Estimated by a model fitted to DFT

| Formula | Symmetry | System | Theory | Result |
|---|---|---|---|---|
| α-quartz SiO2 | - | substitutional Be on the Si sublattice next to O at a Si site | ML-HSE06 | binding energy (positive if they attract) (Be_Si(-2) + O_Si(0) → Be_Si–O_Si(-2)) 1.01 eV |
| HfO2 | Pca21 | Ba_Hf-K_Hf pair | surrogate HSE06 | reaction energy gain for Ba_Hf(-2) + K_Hf(-1) → Ba_Hf–K_Hf(-3) 0.71 eV |